Estimated by a model fitted to DFT

The Ta_Hf–Lu_Hf center in HfO2 (space group Pca21) was studied in ML-estimated HSE (remark: shallow levels aren't counted), where its trap level Et − Ev (4-/5-) equals 5.68 eV.
The O_Si–Cl_C center in 4H-SiC was studied in estimated HSE, where its E_bind (energy released on pairing) for Cl_C^{+} + O_Si^{0} -> (Cl_C-O_Si)^{+} equals 4.27 eV.